# Surrogate-model predictions for possibly hypothetical materials (not calculations)

| crystal | space group | method | predicted VBM–CBM gap [eV] |
|---|---|---|---|
| Y2CS5 | Pnma, orthorhombic | ML-DD-RSH-CAM with spin-orbit coupling | 2.58 |
| GeMgAsP | P-1 | ML-DFT-HSE06 | 1.60 |
| C12H11CdCl2N5O3 | P-1, triclinic | ML-G0W0 with spin-orbit coupling | 4.69 |
| BeCu2SiSe4 | Pc, monoclinic | ML-DFT-HSE06 | 2.56 |
| Sn2Pd3Te2 | R-3m, rhombohedral | ML-DFT-HSE06 | 0.00 |
| TlCdVBr6 | P-1 | ML-DFT-HSE06 | 2.24 |
| Sc2H14PtC6N6Cl14 | Cc | ML-DFT-HSE06 | 3.32 |
| PdTlNaS2O10 | P-6, hexagonal | ML-DFT-HSE06 | 2.73 |
| Al2AsPO7 | Cm, monoclinic | ML-DFT-HSE06 | 6.11 |
| PdYS4 | P4/nbm, tetragonal | ML-DFT-HSE06 | 0.00 |
| Co5In2SrNa2O14 | P-1, triclinic | ML-DFT-HSE06 | 2.48 |
| MoLaLi15N5 | Aem2, orthorhombic | ML-DFT-HSE06 | 0.00 |
| SnAl2Pt7 | I4/mmm, tetragonal | ML-DFT-HSE06 | 0.00 |
| NaCd4Si5S15H | P-1, triclinic | ML-DFT-HSE06 | 3.60 |
| Rb8Ta3O8 | C2/m | ML-DFT-HSE06 | 0.00 |
| Zr12SiSn3O32 | I-43m | ML-DFT-HSE06 | 5.34 |